Rough figures, taken from calculations and perturbed at random

* HfO2 (Pca21), nearest-neighbor pair of substitutional N on the O sublattice and a N_O substitution: approximate HSE06 (remark: N_O–N_O(+4) may not be converged) binding energy (positive if they attract) (N_O(+2) + N_O(+2) → N_O–N_O(+4)) 2.82 eV
* α-Al2O3, C atom occupying an Al site: approximate HSE06 depth of the +2/+1 level below the CBM 7.83 eV
* wurtzite GaN, C-on-N substitution and P substituting for N on neighbouring sites: approximate HSE06 E_C − ε(0/-1) 2.11 eV
* 4H-SiC (P63mc), Sc on Si's site next to vanadium (V, which isn't a vacancy) on Si's site: approximate HSE06 complex binding energy (positive if bound) for neutral pair from neutral constituents 1.32 eV